Approximate values from a learned model for possibly hypothetical materials:

Task: estimate the ML-r2SCAN result for CdAlSbTe (space group C2) (at 300 K).
Answer: lattice thermal conductivity without isotope scattering 5 W m⁻¹ K⁻¹

Q: What does ML-r²SCAN+rVV10 with HSE06 band edges give for Sn (101)/1L BiOI (remark: this method failed a lab check)?
A: The electron injection barrier is -0.4 eV.

Task: estimate the ML-r²SCAN, quasi-harmonic to first order result for LiZn28Ni3 (space group I41/a).
Answer: mean linear thermal expansion coefficient at 300 K from r2SCAN 20 ppm/°C

Task: estimate the ML-r2SCAN result for the CaYScSe4 (112) surface (space group Pnma).
Answer: ionization potential 5.6 eV

Task: estimate the ML-r²SCAN+rVV10 result for 72.2ZrO2·8.3Ta2O5·16.7GeO2·2.8Nb2O5 glass (remark: a learned potential made the glass).
Answer: gravimetric density 5.7 g/cc

Task: estimate the ML-r2SCAN result for K6Bi2Au2Se2O13 (space group P1).
Answer: predicted band gap Eg 2.4 eV

Task: estimate the ML-r²SCAN with HSE06 band edges result for aluminum on the silicon site in trisilicon tetranitride (space group P31c) (in the growth that favours it most) (remark: further charges may be stable).
Answer: defect formation energy E^f for a mid-gap Fermi level -0.1 eV

Task: estimate the ML-r²SCAN+rVV10 result for FeVS4 (space group Pmn21).
Answer: predicted band gap Eg 0.0 eV

Task: estimate the ML-r²SCAN with HSE06 band edges result for antimony on the tellurium site in tellurium(IV) oxide (space group P212121) (remark: further charges may be stable).
Answer: (0/-) charge transition level above the VBM 1.2 eV

Task: estimate the ML-r²SCAN+rVV10 with HSE06 band edges result for Cmcm Pd3S(001) on Cmcm Sr3Sn2O7(100) (remark: this method failed a lab check).
Answer: electron injection barrier 1.4 eV

Task: estimate the ML-r²SCAN+rVV10 with HSE06 band edges result for Te2O5 (001) covered by Cu3TaS4 (110).
Answer: valence band offset (Cu3TaS4 relative to Te2O5) 2.4 eV

Q: What does ML-HSE06 + SOC give for AlAs/Al0.3125Ga0.6875As0.8125P0.1875 on Si0.875Sn0.125(110) (remark: this method failed a lab check)?
A: The conduction band offset (Al0.3125Ga0.6875As0.8125P0.1875 relative to AlAs) is 0.2 eV.

Q: What does ML-r2SCAN give for Rb3ReO5 (space group Cmcm)?
A: The bulk modulus B is 33 GPa.

Task: estimate the ML-r2SCAN result for the Zr3Te (211) surface (space group P42/n).
Answer: WF 3.4 eV

Q: What does ML-r2SCAN give for K2TiTeO6 (space group Fm-3m) (at 300 K)?
A: The lattice thermal conductivity without isotope scattering is 12 W m⁻¹ K⁻¹.

Task: estimate the ML-r2SCAN result for SrAuSnF7 (space group P-1) (at 300 K).
Answer: lattice thermal conductivity without isotope scattering 1.0 W m⁻¹ K⁻¹

Task: estimate the ML-r2SCAN result for Cs2SnFe(CN)6 (space group Fm-3m).
Answer: valence-band hole effective mass 2.8 mₑ

Q: What does ML-HSE06 + SOC give for InP/Al0.3125In0.6875As, (001) orientation, at the in-plane lattice constant of AlAs0.3125Sb0.6875 (remark: this method failed a lab check)?
A: The valence band offset (InP relative to In0.6875Al0.3125As) is -0.2 eV.

Task: estimate the ML-r²SCAN+rVV10 with HSE06 band edges result for monolayer PdSe2 on ZrSiS (remark: this method failed a lab check).
Answer: electron injection barrier 1.1 eV

Task: estimate the ML-r²SCAN+D3 result for amorphous S17Sb14Se69 (remark: a learned potential made the glass).
Answer: form. energy 0.0 eV per atom

Q: What does ML-r2SCAN give for VPd3 on ZnO(000-1)?
A: The interface energy per unit area is 0.7 J m⁻².

Q: What does ML-r2SCAN give for AlVMoO7 (space group P-1)?
A: The high-frequency dielectric constant is 3.6.

Task: estimate the ML-r²SCAN+rVV10 result for 27.7La2O3·26.2Sc2O3·23.1TiO2·23.1ZrO2 glass (remark: a learned potential made the glass).
Answer: elastic modulus 108 GPa

Q: What does ML-r²SCAN+rVV10 give for FrCaCl3 (space group R-3)?
A: The valence-band hole effective mass is 6 mₑ.